Calculated results with some random noise added

monoclinic hafnium oxide, complex formed by a carbon atom occupying an oxygen lattice site and a titanium atom occupying a hafnium lattice site (C(O)–Ti(Hf)) by approximate HSE06 (remark: some electrons of C_O–Ti_Hf(-3) may be the host's own) -> (3−/2−) defect level above the top of the valence band 4.95 eV
wurtzite AlN [P63mc], B on Al's site next to Ge on Al's site by approximate HSE06 -> (−/+) defect level above the top of the valence band 4.64 eV